Surrogate-model predictions for known or invented materials (not calculations).

In0.0625Ga0.9375N/Al0.25Ga0.75N on ZnO(0001) was studied in ML-HSE06 with spin–orbit coupling (remark: this method failed a lab check), where its conduction band discontinuity ΔEc (positive if higher in Al₀.₂₅Ga₀.₇₅N) equals 0.42 eV.

Within ML-HSE06 with spin–orbit coupling, an InₓGa₁₋ₓSb (x = 0.0625)/GaSb heterostructure, pseudomorphic on AlAs₀.₁₂₅Sb₀.₈₇₅(001) (remark: this method failed a lab check) is found to have a conduction band discontinuity ΔEc (positive if higher in GaSb) of 0.07 eV.

Within ML-HSE06 with spin–orbit coupling, a GaAs/InₓGa₁₋ₓP (x = 0.375) heterostructure, pseudomorphic on InP(001) (remark: this method failed a lab check) is found to have a conduction band discontinuity ΔEc (positive if higher in In₀.₃₇₅Ga₀.₆₂₅P) of 0.30 eV.

Within ML-HSE06 with spin–orbit coupling, a Zn₀.₀₆₂₅Cd₀.₉₃₇₅Se₀.₉₃₇₅Te₀.₀₆₂₅/AlAs₁₋ₓSbₓ (x = 0.75) heterostructure, pseudomorphic on InP(001) (remark: this method failed a lab check) is found to have a conduction band discontinuity ΔEc (positive if higher in AlAs₀.₂₅Sb₀.₇₅) of 1.04 eV.

Within ML-HSE06 with spin–orbit coupling, an InₓGa₁₋ₓSb (x = 0.6875)/InₓAl₁₋ₓSb (x = 0.5) heterostructure, pseudomorphic on In₀.₅Al₀.₅Sb(001) (remark: this method failed a lab check) is found to have a conduction band discontinuity ΔEc (positive if higher in In₀.₅Al₀.₅Sb) of 0.62 eV.

Within ML-HSE06 with spin–orbit coupling, a GaP₁₋ₓSbₓ (x = 0.6875)/In₀.₇₅Al₀.₂₅As₀.₁₂₅P₀.₈₇₅ heterostructure, pseudomorphic on In₀.₃₅Ga₀.₆₅As(110) (remark: this method failed a lab check) is found to have a conduction band discontinuity ΔEc (positive if higher in In₀.₇₅Al₀.₂₅As₀.₁₂₅P₀.₈₇₅) of -0.11 eV.

an Al₀.₄₃₇₅Ga₀.₅₆₂₅As₀.₃₇₅P₀.₆₂₅/AlAs heterostructure, pseudomorphic on GaP(001) was studied in ML-HSE06 with spin–orbit coupling (remark: this method failed a lab check), where its conduction band discontinuity ΔEc (positive if higher in AlAs) equals -0.28 eV.

Within ML-HSE06 with spin–orbit coupling, an Al₀.₉₃₇₅Ga₀.₀₆₂₅As₀.₈₁₂₅P₀.₁₈₇₅/InₓGa₁₋ₓP (x = 0.6875) heterostructure, pseudomorphic on Si₀.₀₉₃₇₅Ge₀.₉₀₆₂₅(001) (remark: this method failed a lab check) is found to have a conduction band discontinuity ΔEc (positive if higher in In₀.₆₈₇₅Ga₀.₃₁₂₅P) of -0.07 eV.

In0.0625Al0.75Ga0.1875Sb/AlAs0.75Sb0.25 on In0.75Al0.25As(110) was studied in ML-HSE06 with spin–orbit coupling (remark: this method failed a lab check), where its conduction band discontinuity ΔEc (positive if higher in AlAs₀.₇₅Sb₀.₂₅) equals -0.08 eV.

an AlₓGa₁₋ₓN (x = 0.625)/MgₓZn₁₋ₓO (x = 0.125) heterostructure, pseudomorphic on Al₀.₁₈₇₅Ga₀.₈₁₂₅N(0001) was studied in ML-HSE06 with spin–orbit coupling (remark: this method failed a lab check), where its conduction band discontinuity ΔEc (positive if higher in Mg₀.₁₂₅Zn₀.₈₇₅O) equals -0.99 eV.

an AlSb/CdSe heterostructure, pseudomorphic on ZnTe(001) was studied in ML-HSE06 with spin–orbit coupling (remark: this method failed a lab check), where its conduction band discontinuity ΔEc (positive if higher in CdSe) equals -1.28 eV.

an In₀.₃₇₅Al₀.₄₃₇₅Ga₀.₁₈₇₅N/InₓGa₁₋ₓN (x = 0.125) heterostructure, pseudomorphic on In₀.₁₈₇₅Al₀.₈₁₂₅N(10−10) was studied in ML-HSE06 with spin–orbit coupling (remark: this method failed a lab check), where its conduction band discontinuity ΔEc (positive if higher in In₀.₁₂₅Ga₀.₈₇₅N) equals 0.19 eV.

an In₀.₁₂₅Al₀.₄₃₇₅Ga₀.₄₃₇₅N/GaN heterostructure, pseudomorphic on ZnO(0001) was studied in ML-HSE06 with spin–orbit coupling (remark: this method failed a lab check), where its conduction band discontinuity ΔEc (positive if higher in GaN) equals -0.16 eV.

an InₓGa₁₋ₓAs (x = 0.1875)/MgS₁₋ₓSeₓ (x = 0.5) heterostructure, pseudomorphic on In₀.₁₈₇₅Al₀.₂₅Ga₀.₅₆₂₅As₀.₄₃₇₅P₀.₅₆₂₅(001) was studied in ML-HSE06 with spin–orbit coupling (remark: this method failed a lab check), where its conduction band discontinuity ΔEc (positive if higher in MgS₀.₅Se₀.₅) equals 0.63 eV.

Within ML-HSE06 with spin–orbit coupling, an InAs/Hg₀.₃₁₂₅Zn₀.₆₈₇₅S₀.₀₆₂₅Te₀.₉₃₇₅ heterostructure, pseudomorphic on TlP(001) (remark: this method failed a lab check) is found to have a conduction band discontinuity ΔEc (positive if higher in Hg₀.₃₁₂₅Zn₀.₆₈₇₅S₀.₀₆₂₅Te₀.₉₃₇₅) of 0.93 eV.

an In₀.₂₅Ga₀.₇₅As₀.₈₁₂₅P₀.₁₈₇₅/AlAs₀.₆₂₅P₀.₀₆₂₅Sb₀.₃₁₂₅ heterostructure, pseudomorphic on GaAs(001) was studied in ML-HSE06 with spin–orbit coupling (remark: this method failed a lab check), where its conduction band discontinuity ΔEc (positive if higher in AlAs₀.₆₂₅P₀.₀₆₂₅Sb₀.₃₁₂₅) equals 0.17 eV.

Hg0.0625Mg0.9375Se/GaAs0.5625Sb0.4375 on In0.5Al0.5As(001) was studied in ML-HSE06 with spin–orbit coupling (remark: this method failed a lab check), where its conduction band discontinuity ΔEc (positive if higher in GaAs₀.₅₆₂₅Sb₀.₄₃₇₅) equals -0.31 eV.

Within ML-HSE06 with spin–orbit coupling, a Si₁₋ₓGeₓ (x = 0.90625)/GaAs₁₋ₓPₓ (x = 0.25) heterostructure, pseudomorphic on GaAs(001) (remark: this method failed a lab check) is found to have a conduction band discontinuity ΔEc (positive if higher in GaAs₀.₇₅P₀.₂₅) of 0.12 eV.

Within ML-HSE06 with spin–orbit coupling, a GaAs₁₋ₓPₓ (x = 0.625)/AlAs heterostructure, pseudomorphic on Ge(110) (remark: this method failed a lab check) is found to have a conduction band discontinuity ΔEc (positive if higher in AlAs) of -0.10 eV.

Within ML-HSE06 with spin–orbit coupling, Hg0.375Cd0.25Mg0.375S/GaAs0.3125Sb0.6875 on InP(110) (remark: this method failed a lab check) is found to have a conduction band discontinuity ΔEc (positive if higher in GaAs₀.₃₁₂₅Sb₀.₆₈₇₅) of 0.63 eV.

an In₀.₄₃₇₅Ga₀.₅₆₂₅P₀.₁₈₇₅Sb₀.₈₁₂₅/AlSb heterostructure, pseudomorphic on GaSb(001) was studied in ML-HSE06 with spin–orbit coupling (remark: this method failed a lab check), where its conduction band discontinuity ΔEc (positive if higher in AlSb) equals 0.69 eV.

In0.3125Al0.6875N/Al0.375Ga0.625N on AlN(0001) was studied in ML-HSE06 with spin–orbit coupling (remark: this method failed a lab check), where its conduction band discontinuity ΔEc (positive if higher in Al₀.₃₇₅Ga₀.₆₂₅N) equals 0.79 eV.

Within ML-HSE06 with spin–orbit coupling, an In₀.₆₂₅Al₀.₃₇₅As₀.₇₅P₀.₂₅/AlₓGa₁₋ₓAs (x = 0.125) heterostructure, pseudomorphic on GaAs(001) (remark: this method failed a lab check) is found to have a conduction band discontinuity ΔEc (positive if higher in Al₀.₁₂₅Ga₀.₈₇₅As) of 0.03 eV.

a GaP/GaP₁₋ₓSbₓ (x = 0.125) heterostructure, pseudomorphic on Al₀.₃₇₅Ga₀.₆₂₅P(001) was studied in ML-HSE06 with spin–orbit coupling (remark: this method failed a lab check), where its conduction band discontinuity ΔEc (positive if higher in GaP₀.₈₇₅Sb₀.₁₂₅) equals -0.08 eV.

In0.375Ga0.625As0.875Sb0.125/GaAs0.125Sb0.875 on InP(001) was studied in ML-HSE06 with spin–orbit coupling (remark: this method failed a lab check), where its conduction band discontinuity ΔEc (positive if higher in GaAs₀.₁₂₅Sb₀.₈₇₅) equals 0.73 eV.

an AlAs₁₋ₓPₓ (x = 0.1875)/AlAs₁₋ₓPₓ (x = 0.5) heterostructure, pseudomorphic on Al₀.₅₆₂₅Ga₀.₄₃₇₅As(001) was studied in ML-HSE06 with spin–orbit coupling (remark: this method failed a lab check), where its conduction band discontinuity ΔEc (positive if higher in AlAs₀.₅P₀.₅) equals -0.15 eV.

an InAs₁₋ₓPₓ (x = 0.25)/InAs heterostructure, pseudomorphic on GaAs(001) was studied in ML-HSE06 with spin–orbit coupling (remark: this method failed a lab check), where its conduction band discontinuity ΔEc (positive if higher in InAs) equals -0.11 eV.

Within ML-HSE06 with spin–orbit coupling, CdSe/In0.3125Ga0.6875As0.1875Sb0.8125 on ZnSe0.3125Te0.6875(110) (remark: this method failed a lab check) is found to have a conduction band discontinuity ΔEc (positive if higher in In₀.₃₁₂₅Ga₀.₆₈₇₅As₀.₁₈₇₅Sb₀.₈₁₂₅) of 0.54 eV.

Within ML-HSE06 with spin–orbit coupling, a GaP₁₋ₓSbₓ (x = 0.5)/ZnSe heterostructure, pseudomorphic on InAs(001) (remark: this method failed a lab check) is found to have a conduction band discontinuity ΔEc (positive if higher in ZnSe) of -0.06 eV.

an InₓGa₁₋ₓAs (x = 0.0625)/GaAs₁₋ₓPₓ (x = 0.125) heterostructure, pseudomorphic on GaAs(001) was studied in ML-HSE06 with spin–orbit coupling (remark: this method failed a lab check), where its conduction band discontinuity ΔEc (positive if higher in GaAs₀.₈₇₅P₀.₁₂₅) equals 0.15 eV.

a GaAs₁₋ₓPₓ (x = 0.75)/GaAs₁₋ₓPₓ (x = 0.0625) heterostructure, pseudomorphic on GaAs(001) was studied in ML-HSE06 with spin–orbit coupling (remark: this method failed a lab check), where its conduction band discontinuity ΔEc (positive if higher in GaAs₀.₉₃₇₅P₀.₀₆₂₅) equals -0.11 eV.

an In₀.₄₃₇₅Al₀.₁₂₅Ga₀.₄₃₇₅P/Hg₀.₃₇₅Mg₀.₆₂₅S₀.₉₃₇₅Se₀.₀₆₂₅ heterostructure, pseudomorphic on GaAs(001) was studied in ML-HSE06 with spin–orbit coupling (remark: this method failed a lab check), where its conduction band discontinuity ΔEc (positive if higher in Hg₀.₃₇₅Mg₀.₆₂₅S₀.₉₃₇₅Se₀.₀₆₂₅) equals -0.73 eV.